ML-r²SCAN+rVV10 gives La6Co2Ni3S13 in C2/m a minimum lattice thermal conductivity of 0.74 W/(m K).